Surrogate-model predictions

monoclinic HfO2, complex of an extra, interstitial Li atom and an extra, interstitial N atom by ML-estimated HSE06 => fixed-charge binding energy for Li_i(+1) + N_i(-3) → Li_i–N_i(-2) 1.29 eV
3C-SiC, copper interstitial beside barium replacing a silicon atom by estimated HSE06 => binding energy (positive if they attract) (Ba_Si(+1) + Cu_i(+1) → Ba_Si–Cu_i(+2)) 0.41 eV